Ir3Si (space group I4/mcm) by ML-r2SCAN meta-GGA => μ_0M_s 0.050 T
Li2NiCrC2H2 (space group Cmcm) by ML-r2SCAN meta-GGA => μ_0M_s 0.001 T